## tetragonal O<sub>2</sub>Sb<sub>2</sub>Sr<sub>2</sub>Zn<sub>3</sub> in I4/mmm
ML-r2SCAN meta-GGA results
electronic dielectric constant: 9.6

## Sr3Ni2Sn15F60 in P-1
ML-r2SCAN meta-GGA results
hole mass: 9.2 m0

## trigonal BaCu<sub>2</sub>K<sub>2</sub>MgO<sub>11</sub>Si<sub>3</sub> in P3
ML-r2SCAN meta-GGA results
static relative permittivity: 8.2

## Cs2Se in Pnma, (001) surface
ML-r2SCAN meta-GGA results
E<sub>vac</sub> − E<sub>VBM</sub>: 2.73 eV

## Rh2Pt6Sn in P42/mnm
ML-r2SCAN meta-GGA results
predicted band gap E<sub>g</sub>: 0.00 eV

## Ag4 Ca1 Cs1 Ga1 I8 in C2/m, monoclinic
ML-r²SCAN+rVV10 results
electron effective mass m*: 0.51 m0

## monoclinic Mg<sub>2</sub>N<sub>3</sub>V in C2/c
ML-r2SCAN meta-GGA results
formation energy per atom: -1.11 eV per atom

## Sr3Zn2Bi2Sb2 in C2/m
ML-r²SCAN+rVV10 results
formation energy per atom: -0.79 eV per atom

## junction between InGaSb (In fraction 0.25) and In<sub>0.125</sub>Al<sub>0.875</sub>As<sub>0.3125</sub>Sb<sub>0.6875</sub> on a (001) InAs substrate
ML-HSE06 with spin–orbit coupling results
remark: this method failed a lab check
valence band lineup (In<sub>0.25</sub>Ga<sub>0.75</sub>Sb measured from In<sub>0.125</sub>Al<sub>0.875</sub>As<sub>0.3125</sub>Sb<sub>0.6875</sub>): 0.63 eV

## PtSn<sub>2</sub>(110) (Fm-3m) on Y<sub>2</sub>SiO<sub>5</sub>(20-1) (C2/c)
ML-r²SCAN+rVV10 with HSE06 band edges results
remark: this method failed a lab check
Schottky barrier Φ<sub>n</sub>: 2.75 eV

## monoclinic BeK<sub>6</sub>PbS<sub>12</sub>Sc<sub>4</sub> (131) surface in P2/m
ML-r2SCAN meta-GGA results
E<sub>vac</sub> − E<sub>VBM</sub>: 4.75 eV

## amorphous SiO<sub>2</sub>/HfO<sub>2</sub> gate stack with 3.6×10¹⁴ cations/cm² in its 50% Dy–50% Y oxide dipole layer
ML-r2SCAN meta-GGA results
remark: a learned potential made the glass; this method failed a lab check; the HfO2 is largely crystalline
threshold voltage shift ΔV<sub>th</sub>: -0.390 V